Estimates from a network trained on simulations for real and hypothetical materials:

hexagonal VCr (P63/mmc, no. 194); ML-DFT (r2SCAN); Drude plasma frequency 4.07 eV
monoclinic IrRh3S8 (C2/m, no. 12); ML-r²SCAN+rVV10; Drude plasma frequency 3.42 eV
SrCo2Ni3 (Pmma); ML-DFT (r2SCAN); Drude plasma frequency 3.57 eV
trigonal HfMo2C3 (P-3m1, no. 164); ML-DFT (r2SCAN); plasma energy ħω_p (r2SCAN) 3.93 eV